Surrogate-model predictions for materials that may not exist (not simulated directly)

CaSr₂F₆ (P-31m), (10-10) surface, from the bulk band edges by ML-DFT-r2SCAN → ionization potential (IP) 7.60 eV
Ac2SiO5 (P21/c), (011) surface, from the bulk band edges by ML-DFT-r2SCAN → ionization potential (IP) 5.77 eV
CdPbO₃ (R-3), (10-11) surface, from the bulk band edges by ML-DFT-HSE06 → ionization potential (IP) 7.97 eV
C₆H₆Cl₂HgN₂O (P-1), (010) surface, from the bulk band edges by ML-DFT-r2SCAN → ionization potential (IP) 6.76 eV
Cs₂AlOHF₅ (C2/m), (11-1) surface, from the bulk band edges by ML-DFT-HSE06 → ionization potential (IP) 7.29 eV
K₂BaF₄ (Pnma), (100) surface, from the bulk band edges by ML-DFT-HSE06 → ionization potential (IP) 7.48 eV
MgCO3 (Pc), (010) surface, from the bulk band edges by ML-DFT-HSE06 → ionization potential (IP) 8.35 eV
SrYAgS₃ (P2₁/m), (10-3) surface, from the bulk band edges by ML-DFT-HSE06 → ionization potential (IP) 5.04 eV
Sc₂WO₆ (P6₃mc), (0001) surface, from the bulk band edges by ML-DFT-HSE06 → ionization potential (IP) 9.15 eV
DyMgPO (Cm), (010) surface, from the bulk band edges by ML-DFT-r2SCAN (remark: 4f levels left out) → ionization potential (IP) 4.31 eV
Ba₃Al₂As₄ (Pnma), (101) surface, from the bulk band edges by ML-r2SCAN+rVV10 → ionization potential (IP) 3.03 eV
Cu₅MgO₈ (I-4m2), (112) surface, from the bulk band edges by ML-r2SCAN+U → ionization potential (IP) 6.40 eV